Values estimated by a neural network for real and hypothetical materials (not simulated directly).

Rh-Ir-Pt compound Rh9Ir2Pt [No. 123] by ML-r²SCAN => predicted E_gap 0.00 eV
Y-Zr-Co compound YZr4Co5 [No. 123] by ML-r²SCAN => predicted E_gap 0.00 eV
ScHf3C4 [I4/mmm] by ML-r2SCAN+rVV10 => predicted E_gap 0.00 eV
KNaBe2F6 (potassium sodium beryllium fluoride) [No. 15] by ML-r²SCAN => predicted E_gap 7.71 eV
TiRh2Zn [C2/m] by ML-r²SCAN => predicted E_gap 0.00 eV
Ta6Te3Se2SBr6 [No. 119] by ML-r2SCAN+D4 => predicted E_gap 0.32 eV
LaCs2GaCl6 (lanthanum cesium gallium chloride) [No. 146] by ML-r2SCAN+rVV10 => predicted E_gap 3.77 eV
Dy2Ce3S8Br6Cl2 [No. 2] by ML-r2SCAN+rVV10 (remark: 4f levels left out) => predicted E_gap 0.35 eV